Ca3Ta2O8 in #64, neutral oxygen monovacancy, oxygen-rich environment
functional: ML-r²SCAN
energy of formation: 6.19 eV

YTl/Al2O3 gate stack
functional: ML-r²SCAN
remark: a learned potential made the glass; this method failed a lab check
effective work function of the metal on the dielectric: 3.45 eV

amorphous 56.2In2O3·26.6SnO2·17.2ZnO
functional: ML-r²SCAN+rVV10
remark: a learned potential made the glass
ΔEf: -1.75 eV atom⁻¹

Zr12CoAgSe2S2 in P-62m
functional: ML-r²SCAN
predicted band gap Eg: 0.00 eV